ML estimates for real and hypothetical materials (not calculations).

cubic HfB₁₂(100) on a tetragonal LaCuOSe(100) substrate
functional: ML-r2SCAN+rVV10 with HSE06 band edges
remark: this method failed a lab check
electron barrier: 1.42 eV

bcc Na(110) on a spinel ZnRh₂O₄(111) substrate
functional: ML-r2SCAN+rVV10 with HSE06 band edges
remark: this method failed a lab check
electron barrier: 0.99 eV